A fitted model's guesses for known or invented materials (not first-principles results)

Within ML-r2SCAN, Mg4Ru2CuSb (magnesium ruthenium copper antimonide) (R-3m) is found to have a Debye temperature T_D of 332 K.

Sr2Ir2InSc3 intermetallic (Cm) was studied in ML-r2SCAN, where its Debye temperature T_D equals 208 K.

Within ML-r2SCAN, SiV4Se4S4 (F-43m) is found to have a Debye temperature T_D of 373 K.

Within ML-r2SCAN, Ra2MgF6 (radium magnesium fluoride) (I4/mmm) is found to have a Debye temperature T_D of 291 K.

BiRhPdIn intermetallic (C2/m) was studied in ML-r2SCAN, where its Debye temperature T_D equals 218 K.

Within ML-r2SCAN, Ag6AuIn (P-6m2) is found to have a Debye temperature T_D of 207 K.

Within ML-r2SCAN, Sr4Ca4Zr8C3N2 (P1) is found to have a Debye temperature T_D of 298 K.

Mg5In2Ni2Au intermetallic (Fm-3m) was studied in ML-r2SCAN, where its Debye temperature T_D equals 301 K.

C2Be6OS (P21/c) was studied in ML-r2SCAN+rVV10, where its Debye temperature T_D equals 1031 K.

Within ML-r2SCAN, Zn11Cu10Ir6Pd3 intermetallic (Pm-3m) is found to have a Debye temperature T_D of 315 K.

Ba3Ca10Mg6Zn14Pd2 (R3m) was studied in ML-r2SCAN, where its Debye temperature T_D equals 234 K.

Sc3Ni11Mn4 intermetallic (P63/mmc) was studied in ML-r2SCAN, where its Debye temperature T_D equals 444 K.